GdBiO3 (space group R-3), at 300 K by ML-r2SCAN -> coherences' conductivity κ$_{C}$ as a percentage of total lattice thermal conductivity 14